Approximate values: calculated results with some random noise added.

We consider the Mg-Ga pair (Mg_Ga–Ga_i) in monoclinic Ga2O3, for which the approximate HSE06 binding energy (positive if they attract) (between neutral defects) is about 3.53 eV.
The approximate HSE06 number for the binding energy (positive if they attract) (between neutral defects) of the O-Se pair (OP–SeP) in InP (remark: the host may rearrange around O_P–Se_P(0)) is about 0.8 eV.
Our approximate HSE06 estimate of the binding energy (positive if they attract) (between neutral defects) for the As-Sn pair (AsN–SnGa) in GaN is -0.37 eV.
As for the Al-Si pair (AlHf–SiHf) in ZrHfO4 (#7, ordered arrangement of the alloy atoms), the binding energy (positive if they attract) (between neutral defects) with approximate HSE06 comes out at about 0.6 eV.
Based on approximate HSE06, the binding energy (positive if they attract) (between neutral defects) for the vacancy-H pair (v_Zn–H_i) in ZnTe is estimated at 2.24 eV.
Estimated binding energy (positive if they attract) (between neutral defects) for La on Hf's site next to Si on Hf's site in HfSiO4 (I41/amd) (approximate HSE06): 1.21 eV.
Approximate HSE06 | the C-Cu pair (C_O–Cu_i) in alpha-Al2O3 (remark: a level of C_O–Cu_i may be missing) | binding energy (positive if they attract) (between neutral defects) | 5.90 eV
